Surrogate-model predictions

Calculations on C on O's site next to P on Ga's site in beta-Ga2O3 (space group C2/m) with ML-estimated HSE (remark: shallow levels aren't counted) yield a donor level (+1/0) above Ev of 2.87 eV.
With estimated HSE, we obtain for a F-on-N substitution neighboring a Sn-on-Ga substitution (F_N–Sn_Ga) in gallium(III) nitride (GaN) (remark: shallow levels aren't counted) a transition level (+3/+1) above Ev of 1.44 eV.
Calculations on a S-on-O substitution neighboring a W-on-Hf substitution (S_O–W_Hf) in orthorhombic hafnia (HfO2) (space group Pca2_1) with ML-estimated HSE (remark: shallow levels aren't counted) yield a transition level (+4/+2) above Ev of 1.49 eV.
With estimated HSE, we obtain for an Ag-on-Ge substitution neighboring a C-on-Ge substitution (Ag_Ge–C_Ge) in hexagonal germania (remark: shallow levels aren't counted) a double acceptor level (-1/-2) above Ev of 3.1 eV.
Calculations on a Cu-on-Zr substitution neighboring an O vacancy (Cu_Zr–V_O) in monoclinic zirconium dioxide with ML-HSE (remark: shallow levels aren't counted) yield a donor level (+1/0) above Ev of 1.53 eV.
Calculations on Ga on the As site neighboring a Li-on-Ga substitution (Ga_As–Li_Ga) in gallium(III) arsenide (GaAs) with ML-HSE (remark: shallow levels aren't counted) yield a donor level (+1/0) above Ev of 0.28 eV.
With estimated HSE, we obtain for a K-on-Si substitution neighboring the H interstitial (K_Si–H_i) in α-quartz silicon dioxide (remark: shallow levels aren't counted) a double donor level (+2/+1) above Ev of 0.3 eV.
Calculations on a Si-on-Sn substitution neighboring the Na interstitial (Si_Sn–Na_i) in rutile stannic oxide (space group P4_2/mnm) with estimated HSE (remark: shallow levels aren't counted) yield a double donor level (+2/+1) above Ev of 0.15 eV.
Calculations on Ca on Sc's site next to interstitial N in cubic Sc2O3 (space group Ia-3) with surrogate HSE (remark: shallow levels aren't counted) yield a triple donor level (+3/+2) above Ev of 0.16 eV.
Calculations on a B-on-In substitution neighboring a Be-on-In substitution (B_In–Be_In) in indium(III) phosphide (InP) with ML-estimated HSE (remark: shallow levels aren't counted) yield a transition level (+1/-1) above Ev of 0.07 eV.
Calculations on F on O's site next to interstitial Co in bixbyite In2O3 (space group Ia-3) with ML-estimated HSE (remark: shallow levels aren't counted) yield a triple donor level (+3/+2) above Ev of 1.52 eV.
Calculations on As on N's site next to Ca on Al's site in wurtzite AlN (space group P63mc) with surrogate HSE (remark: shallow levels aren't counted) yield a donor level (+1/0) above Ev of 1.6 eV.